To the reader: each result here is what a machine-learned model estimates the named functional would give, not a calculation or measurement. Some random noise has been added.

Entry for an interface holding C at an areal density of 13.4 nm^-2 between Cu(111) and MoO2(100) (tugarinovite structure) (remark: not checked against measurements): ML-r2SCAN relaxed interfacial work of separation = 0.4 J/m2.
ML-r2SCAN+rVV10 predicts the relaxed separation work for Ta-ended ε-Fe2N-type Ta2N(0001) coated with Au(111), with Al impurities at 5.2e14 cm⁻² at the boundary (remark: this method has passed no lab check, and failed one on pairs that react) to be 3.4 J/m2.
Applied to Pd(111) on tetragonal zirconia-type HfO2(101) with O at 0.14 monolayer coverage trapped beneath the film (remark: not checked against measurements), ML-r2SCAN gives the relaxed separation work (lower of the values for leaving the impurity on the film or on the substrate) as about 0.68 J/m².
The ML-r2SCAN prediction for the relaxed adhesion energy (work per area to split the interface, minimized over which surface keeps the impurity) of the Ru(0001)/baddeleyite-type HfO2(001) stack with Zr at 1/3 monolayer coverage between the layers (remark: not checked against measurements) is about 2.0 J/m².
ML-r2SCAN+rVV10 | Pt(111) on rutile-type TiO2(110) with 9.1e14 atoms/cm² of F where the two meet (remark: this method failed a lab check: a work of adhesion's change between two substrates) | relaxed film-substrate work of separation | about 1.0 J/m²
Based on ML-r2SCAN, the relaxed work of separation (cost per unit area of detaching the film, with the impurity on the more favourable face) for Rh(001) in contact with Ga2O3(100) (β-gallia structure) across an interface containing H at a dose of 1.1e15 cm^-2 (remark: not checked against measurements) is estimated at 0.28 J/m².
Applied to the interface between Nb(110) and Al2O3(11-20) (corundum structure) containing Cl at 2.8 atoms per nm² (remark: this method failed a lab check: a work of adhesion's change between two substrates), ML-r2SCAN+rVV10 gives the work of separation (relaxed separated slabs minus the joined interface, per unit area, with the impurity on its preferred side) as 0.59 J/m².
For the Tl(0001)-on-O-ended delafossite-type PtCoO2(0001) interface carrying an amount of Ti equivalent to 1.00 ML (remark: not checked against measurements), the relaxed adhesion energy (work per area to split the interface, minimized over which surface keeps the impurity) at the ML-r2SCAN level of theory is about 1.0 J/m².
Checked the ML-r2SCAN+rVV10 relaxed interfacial work of separation for the Al(111)/MoSi2(001) (molybdenum disilicide structure) stack with 1.3e15 S atoms per square centimetre between the layers (remark: this method has passed no lab check, and failed one on pairs that react) and got about 1.8 J/m².
Modelling AgMg(110) in contact with TiSi-ended Ti5Si3(10-11) (Mn5Si3 structure) across an interface containing 8.2e14 P atoms per square centimetre (remark: not checked against measurements) with ML-r2SCAN, one finds that the relaxed separation energy per unit area is 1.2 J/m².
What does ML-r2SCAN+rVV10 give for the relaxed work of separation (impurity left on the energetically preferred surface) of Co(0001) on ζ-Fe2N-type Mo2C(101) with 1.4e15 B atoms per square centimetre trapped beneath the film (remark: this method has passed no lab check, and failed one on pairs that react)? about 3.98 J/m2.
Based on ML-r2SCAN+rVV10, the relaxed adhesion energy (work per area to split the interface, minimized over which surface keeps the impurity) for Au(111) in contact with α-MoB-type MoB(112) across an interface containing C at an areal density of 8.7 nm^-2 (remark: this method has passed no lab check, and failed one on pairs that react) is estimated at 1.3 J/m².
For a film of Ni(001) on ZrO2(100) (polar orthorhombic hafnia structure) with 7.8e14 atoms/cm² of B at the interface (remark: this method failed a lab check: a work of adhesion's change between two substrates), we find the ML-r2SCAN+rVV10 relaxed separation energy per unit area to be 2.0 J/m2.
